# Values estimated by a neural network for real and hypothetical materials (not first-principles results)

According to ML-r2SCAN, a dilute Ir impurity in Hf in P63/mmc has an enthalpy of dissolution of the solute from its elemental form of -0.38 eV.
At the ML-PBEsol level, GaLa3Zn2 in P4/mmm shows a modulus of rigidity (G) of 26.0 GPa.
According to ML-HSE06, Cd2TiO4 in I4/mmm has a high-frequency relative permittivity of 5.23.
According to ML-HSE06, SrAlIrO6 in P312 has an estimated bandgap of 0.91 eV.
At the ML-HSE06 level, Tl4PdAu6Se7 in P21/c shows an estimated bandgap of 1.15 eV.
According to ML-RPBE, the (1 1 -2) Ag7Al3 surface in C2/m has a H adsorption energy (RPBE) of 0.16 eV.
According to ML-HSE06+SOC, GaAsSb (Sb content 62.5%)/In0.875Al0.125As0.6875P0.3125, (001) orientation, at the in-plane lattice constant of InP (remark: this method failed a lab check) has a ΔEv (GaAs0.375Sb0.625 relative to In0.875Al0.125As0.6875P0.3125) of 0.63 eV.
At the ML-r2SCAN level, the (010) surface of Ra8Sn3P4O24 in Cmmm shows an ionization energy of 4.32 eV.
At the ML-HSE06 level, InPt3 in I4/mmm shows an estimated bandgap of 0.00 eV.
At the ML-r2SCAN+rVV10 level, the (10-11) Nb6Te8Zn surface in P-3 shows a vacuum work function of 4.43 eV.
According to ML-r2SCAN, quasi-harmonic to first order, ScIn7 in I4/mmm has a r²SCAN orientation-averaged coefficient of linear thermal expansion at 300 K of 21.0 ×10⁻⁶ K⁻¹.
At the ML-r2SCAN+rVV10 level, Ir (001) on top of Al-terminated Ti2AlN (0001) (remark: this method failed a lab check) shows a W_sep of 5.62 J m-2.